Estimated by a model fitted to DFT

La(001)–YB-terminated YB₂(11−21) interface by ML-estimated r²SCAN+rVV10 (remark: this method has passed no lab check, and failed one on pairs that react) → work of separation 2.33 J/m²
film of Rh(111) [Fm-3m] on Pd₂Si(0001) [P-62m] by ML-estimated r²SCAN+rVV10 → work of separation 3.91 J/m²
Pmmn Cu3Ge(001) on Fm-3m Th(100) by ML-estimated r²SCAN+rVV10 → work of separation 2.86 J/m²
film of PrMg(111) [Pm-3m] on KAgO(101) [I4/mmm] by ML-estimated r²SCAN+rVV10 (remark: this method failed a lab check: work of separation) → work of separation 1.26 J/m²
Pm-3m TbZn(100) on P4/mmm CuAu(101) by ML-estimated r²SCAN+rVV10 → work of separation 3.04 J/m²
film of ZnTe(100) [F-43m] on AlSb(110) [F-43m] by ML-estimated r²SCAN+rVV10 → work of separation 0.73 J/m²
film of LaRh₂(100) [Fd-3m] on TaRu(110) [P4/mmm] by ML-estimated r²SCAN+rVV10 → work of separation 4.21 J/m²
film of Zr₂N₂S(0001) [P6₃/mmc] on ZnCl₂(100) [Pna2₁] by ML-estimated r²SCAN+rVV10 → work of separation 1.06 J/m²
film of Pb(110) [Fm-3m] on InP(100) [F-43m] by ML-estimated r²SCAN+rVV10 (remark: this method failed a lab check: work of separation) → work of separation 0.96 J/m²
film of TiTe₂(0001) [P-3m1] on SrSn(001) [Cmcm] by ML-estimated r²SCAN+rVV10 → work of separation 0.65 J/m²
Fm-3m PrH2(111) on P-3m1 SrMg2As2(0001) by ML-estimated r²SCAN+rVV10 (remark: this method failed a lab check: work of separation) → work of separation 0.83 J/m²
I4/mmm Sr4As2O(001) on P-3m1 CaZn2As2(0001) by ML-estimated r²SCAN+rVV10 → work of separation 1.2 J/m²
film of CaMg₂Sb₂(0001) [P-3m1] on KH(110) [Fm-3m] by ML-estimated r²SCAN+rVV10 → work of separation 0.82 J/m²
film of Bi(01-12) [R-3m] on ZnCO₃(10-14) [R-3c] by ML-estimated r²SCAN+rVV10 (remark: this method failed a lab check: work of separation) → work of separation 0.28 J/m²
P6/mmm MgB2(10-11) on Pnma SnS(100) by ML-estimated r²SCAN+rVV10 (remark: this method failed a lab check: work of separation) → work of separation 0.94 J/m²
film of W₅Si₃(101) [I4/mcm] on TiSb₂(112) [I4/mcm] by ML-estimated r²SCAN+rVV10 → work of separation 2.83 J/m²
P4132 Nb3Al2C(100) on I4/mcm Fe2B(001) by ML-estimated r²SCAN+rVV10 → work of separation 4.19 J/m²
film of Mo₂B(101) [I4/mcm] on ScB₂(10-11) [P6/mmm] by ML-estimated r²SCAN+rVV10 → work of separation 4.34 J/m²
I4/mcm TiSb2(112) on P63/mmc Ta4AlC3(0001) by ML-estimated r²SCAN+rVV10 → work of separation 3.44 J/m²
film of IrO₂(100) [P4₂/mnm] on Ta₃AlC₂(0001) [P6₃/mmc] by ML-estimated r²SCAN+rVV10 → work of separation 5.48 J/m²
film of IrO₂(110) [P4₂/mnm] on MgRh₂O₄(100) [Fd-3m] by ML-estimated r²SCAN+rVV10 (remark: this method failed a lab check: work of separation) → work of separation 3.49 J/m²
CuPd(110)–ε-TaN-type TaN(10−11) interface by ML-estimated r²SCAN+rVV10 (remark: this method has passed no lab check, and failed one on pairs that react) → work of separation 3.17 J/m²
film of Ni₃S₂(10-11) [R32] on Pt(111) [Fm-3m] by ML-estimated r²SCAN+rVV10 → work of separation 2.38 J/m²
film of NiSi(011) [Pnma] on NiSb(10-10) [P6₃/mmc] by ML-estimated r²SCAN+rVV10 → work of separation 2.37 J/m²